Estimated by a model fitted to DFT

[ML-predicted r2SCAN+rVV10] Fddd TiSi2(010)/Fm-3m Ag(100) interface: W_sep = 2.02 J m-2
[ML-predicted r2SCAN+rVV10] I41/amd YSi2(001) on Pnma LaInO3(100) (remark: this method failed a lab check: work of separation): W_sep = 1.52 J m-2